{"formula": "1L BiOCl/Cd (10-10)", "xc": "ML-r2SCAN+rVV10 with HSE06 band edges", "remark": "this method failed a lab check", "n-type barrier height [eV]": -0.29}
{"formula": "1L PtS2/Ta (110)", "xc": "ML-r2SCAN+rVV10 with HSE06 band edges", "remark": "this method failed a lab check", "n-type barrier height [eV]": 1.95}
{"formula": "monolayer PdSe2 on Ag(111)", "xc": "ML-r2SCAN+rVV10 with HSE06 band edges", "remark": "this method failed a lab check", "n-type barrier height [eV]": 0.72}
{"formula": "monolayer WSi2N4 on VTe2", "xc": "ML-r2SCAN+rVV10 with HSE06 band edges", "remark": "this method failed a lab check", "n-type barrier height [eV]": 1.78}